Machine-learning estimates, not calculations

## Pnma Ir3Si4(100) on Fm-3m NaCl(100)
ML-predicted r2SCAN+rVV10 results
remark: this method failed a lab check: work of separation
work of separation per unit area: 0.35 J m⁻²

## cubic Y₂Ti₂O₇ (110)/scheelite ZrGeO₄ (001) interface
ML-predicted r2SCAN+rVV10 results
work of separation per unit area: 0.85 J m⁻²

## Cu3Au-type HfIr₃ (111)/pyrite-type PdSb₂ (111) interface
ML-predicted r2SCAN+rVV10 results
work of separation per unit area: 3.03 J m⁻²

## Pm-3m TbZn(110) on Fm-3m TiN(100)
ML-predicted r2SCAN+rVV10 results
work of separation per unit area: 2.02 J m⁻²

## orthorhombic InI (010)/wolframite-type InNbO₄ (111̄) interface
ML-predicted r2SCAN+rVV10 results
work of separation per unit area: 0.47 J m⁻²

## body-centered cubic Na (110)/orthorhombic AlO₂H (100) interface
ML-predicted r2SCAN+rVV10 results
remark: this method failed a lab check: work of separation
work of separation per unit area: 0.42 J m⁻²

## cubic Si (100)/rhombohedral Ca₂AsI (101̄4) interface
ML-predicted r2SCAN+rVV10 results
work of separation per unit area: 1.03 J m⁻²

## cubic BaMoO₃ (100)/cubic SrHg (110) interface
ML-predicted r2SCAN+rVV10 results
work of separation per unit area: 1.97 J m⁻²